Within ML-r²SCAN+rVV10, the (11-1) surface of Rb2K3InI6 in C2/m is found to have a surface energy of 0.20 J m⁻².
Zr3Cu2Sb6Pd7(110) in F-43m, No. 216 was studied in ML-r²SCAN, where its surface energy equals 1.15 J m⁻².